Surrogate-model predictions for known or invented materials

Formula; Space group; Functional; Result
PbGeO4; C2/m, No. 12; ML-r2SCAN and r2SCAN+rVV10; optical dielectric constant 5.0
BaMg2Sb2; P-3m1, No. 164; ML-r2SCAN and r2SCAN+rVV10; optical dielectric constant 9
Ca3Ti2ZrN6; C2/m; ML-HSE; optical dielectric constant 9
Mg2VO4Br; I-42m, No. 121; ML-r²SCAN; electronic contribution to the dielectric constant from r2SCAN 3.3
SmCa2H7; P41212, No. 92; ML-r²SCAN; optical dielectric constant 5.3
BaSbS2Cl; Cmcm, No. 63; ML-r²SCAN; optical dielectric constant 5.5
CaZnO2; C2, No. 5; ML-r²SCAN; electronic contribution to the dielectric constant from r2SCAN 3.5
Ti3AsO8; C222, No. 21; ML-HSE; optical dielectric constant 5.2
ThTe2; Fm-3m; ML-r²SCAN; electronic contribution to the dielectric constant from r2SCAN 11
CsH2PO3Se; Cm; ML-HSE; optical dielectric constant 2.7
RaSrInNbO6; F-43m; ML-HSE; optical dielectric constant 4.2
CdPuO4; Cmmm, No. 65; ML-r2SCAN+U; optical dielectric constant 5.7